{"formula": "Ir", "sg": "#225", "case": "dilute Mg solute", "xc": "ML-r2SCAN", "solution energy E_sol (elemental solute reference) [eV]": -0.77}